Calculated results with some random noise added

{"compound": "monoclinic HfO2", "system": "Sr on Hf's site next to Ta on Hf's site", "method": "approximate HSE06", "remark": "the host may rearrange around Sr_Hf–Ta_Hf(+1)", "thermodynamic charge transition level (+1/0) from the valence band [eV]": 1.08}